Machine-learning estimates, not calculations

Within ML-HSE06, Na on In's site next to a vacancy of In in zinc-blende InP is found to have a E_B (neutral) of 1.48 eV.

Se on W's site next to Ta on W's site in 2H-WSe2 in P63/mmc was studied in estimated HSE06, where its Fermi-level-dependent binding energy at mid-gap equals 0.13 eV.

Sn on Si's site next to interstitial Fe in β-Si3N4 was studied in ML-estimated HSE06, where its neutral binding energy equals 0.43 eV.

Within estimated HSE06, substitutional K on the Hf sublattice paired with Mo at a Hf site in HfO2 in Pca21 is found to have a charge-neutral pair binding energy of 4.22 eV.

An extra, interstitial O atom beside a Cl_i interstitial in wurtzite AlN in P63mc was studied in ML-estimated HSE06, where its binding energy (positive if they attract) (Cl_i(+1) + O_i(-2) → Cl_i–O_i(-1)) equals 2.28 eV.

The Co_i defect as a nearest neighbour of one P atom in place of a host N atom in wurtzite GaN was studied in ML-estimated HSE06, where its Fermi-level-dependent binding energy at the valence band's top equals 0.34 eV.

The nearest-neighbour pair of an interstitial Cu atom and La substituting for Ti in rutile TiO2 in P42/mnm was studied in surrogate HSE06, where its pair binding energy for a Fermi level at the host's own trapped hole's level equals 0.11 eV.

Tungsten at a boron site beside an iron atom occupying a boron site in cubic BAs in F-43m was studied in surrogate HSE06, where its complex binding energy, Fe_B(-1) + W_B(+1) → Fe_B–W_B(0) equals 0.67 eV.

The N interstitial and substitutional Ti on the Zr site side by side in monoclinic ZrO2 was studied in surrogate HSE06, where its charge-neutral pair binding energy equals 0.35 eV.

Within ML-estimated HSE06, the nearest-neighbour pair of one Ni atom in an interstitial position and one Ca atom in place of a host Ga atom in β-Ga2O3 is found to have a binding energy, neutral complex from neutral partners of 3.16 eV.

Within estimated HSE06, a nearest-neighbor pair of a Cu atom at an interstitial site and Li on the Ga site in zinc-blende GaAs is found to have an association energy for Li_Ga(-1) + Cu_i(+1) → Li_Ga–Cu_i(0) of 0.86 eV.

The Cu_Ge-Ga_Si complex in SiGe, ordered as zinc blende (the real alloy is random) was studied in estimated HSE06, where its fixed-charge binding energy (q = -2) equals -0.03 eV.